Compound & Symmetry & Functional & Result \\
\hline
BaNiRh & No. 74 & ML-r2SCAN & ρλ 19.3 ×10⁻¹⁶ Ω m² \\
CaZrGe$_{2}$O$_{7}$ & No. 5 & ML-r2SCAN & ionic part of the relative permittivity 10.9 \\